Estimated by a model fitted to DFT

* HoHg(111) [Pm-3m]/YOF(0001) [R-3m]: surrogate r2SCAN+rVV10 (remark: this method failed a lab check: work of separation) work of separation per unit area 0.9 J/m²